Estimated by a model fitted to DFT

{"formula": "CoSn2(101)/SrS(100) junction", "xc": "ML-predicted r²SCAN+rVV10", "remark": "this method failed a lab check: work of separation", "interfacial work of separation [J/m2]": 0.46}
{"formula": "I4/mcm V5Si3(100) on Amm2 BaTiO3(100)", "xc": "ML-predicted r²SCAN+rVV10", "remark": "this method failed a lab check: work of separation", "interfacial work of separation [J/m2]": 3.15}
{"formula": "Mo5Ge3(101)/Ge2ON2(100) junction", "xc": "ML-predicted r²SCAN+rVV10", "remark": "this method failed a lab check: work of separation", "interfacial work of separation [J/m2]": 3.04}
{"formula": "RuAl(100)/Cu(110) junction", "xc": "ML-predicted r²SCAN+rVV10", "interfacial work of separation [J/m2]": 4.07}
{"formula": "Hf3AlN(001)/SrHfO3(001) junction", "xc": "ML-predicted r²SCAN+rVV10", "remark": "this method failed a lab check: work of separation", "interfacial work of separation [J/m2]": 2.14}
{"formula": "Pm-3n V3Sb(111) on Pm-3n Mo3Ge(100)", "xc": "ML-predicted r²SCAN+rVV10", "interfacial work of separation [J/m2]": 4.77}
{"formula": "P63/mmc Cr2AlC(10-10) on Cmcm VB(010)", "xc": "ML-predicted r²SCAN+rVV10", "interfacial work of separation [J/m2]": 4.11}
{"formula": "Cd(0001)–Y2Si2O7(111) interface", "xc": "ML-predicted r²SCAN+rVV10", "remark": "this method failed a lab check: a work of adhesion's change between two substrates", "interfacial work of separation [J/m2]": 0.55}
{"formula": "WC(10-10)/V2B3(111) junction", "xc": "ML-predicted r²SCAN+rVV10", "interfacial work of separation [J/m2]": 4.22}
{"formula": "Hf5Ge3(10-10)/V3Ge(100) junction", "xc": "ML-predicted r²SCAN+rVV10", "interfacial work of separation [J/m2]": 4.06}
{"formula": "TiGe2(111)/Mo2N(101) junction", "xc": "ML-predicted r²SCAN+rVV10", "interfacial work of separation [J/m2]": 3.96}
{"formula": "HfC(100)/TaRu(110) junction", "xc": "ML-predicted r²SCAN+rVV10", "interfacial work of separation [J/m2]": 3.92}
{"formula": "Fm-3m RbBr(110) on R-3 ZnSnF6(01-12)", "xc": "ML-predicted r²SCAN+rVV10", "interfacial work of separation [J/m2]": 0.33}
{"formula": "PrH2(110)/La2Si2O7(011) junction", "xc": "ML-predicted r²SCAN+rVV10", "remark": "this method failed a lab check: work of separation", "interfacial work of separation [J/m2]": 1.23}
{"formula": "Pt2Ge(11-21)/WC(11-20) junction", "xc": "ML-predicted r²SCAN+rVV10", "interfacial work of separation [J/m2]": 4.01}
{"formula": "NbSe2(0001)/InSb(111)A junction", "xc": "ML-predicted r²SCAN+rVV10", "remark": "this method failed a lab check: work of separation", "interfacial work of separation [J/m2]": 0.52}